Machine-learning estimates, not calculations

Task: estimate the surrogate HSE06 result for P on Si's site next to Sc on Si's site in alpha-quartz SiO2 (P3221) (remark: shallow levels aren't counted).
Answer: (-2/0) thermodynamic transition level above the valence band edge 6.7 eV

Q: What does ML-estimated HSE06 give for Ge(Si)–Sr(Hf) in zircon-type HfSiO4 (remark: shallow levels aren't counted)?
A: The (-4/-2) thermodynamic transition level above the valence band edge is 6.47 eV.

Q: What does ML-predicted HSE06 give for As(Si)–Zr(Si) in β-Si3N4 (remark: shallow levels aren't counted)?
A: The (-1/+1) thermodynamic transition level above the valence band edge is 3.28 eV.

Q: What does ML-HSE06 give for a substitutional aluminum dopant complexed with vanadium at an interstitial site in Si (remark: shallow levels aren't counted)?
A: The (0/+1) thermodynamic transition level above the valence band edge is 0.88 eV.

Task: estimate the ML-HSE06 result for As(N)–Re(Ga) in GaN (remark: shallow levels aren't counted).
Answer: (+2/+3) thermodynamic transition level above the valence band edge 0.62 eV

Task: estimate the ML-estimated HSE06 result for Hf(La)–Sn(Al) in rhombohedral LaAlO3 (remark: shallow levels aren't counted).
Answer: (0/+1) thermodynamic transition level above the valence band edge 4.74 eV

Task: estimate the ML-estimated HSE06 result for Lu on Mo's site next to Nb on Mo's site in 2H-MoS2 (P63/mmc) (remark: shallow levels aren't counted).
Answer: (-2/-1) thermodynamic transition level above the valence band edge 0.4 eV

Task: estimate the ML-estimated HSE06 result for C(La)–Na(i) in A-type La2O3 (remark: shallow levels aren't counted).
Answer: (+3/+4) thermodynamic transition level above the valence band edge 0.3 eV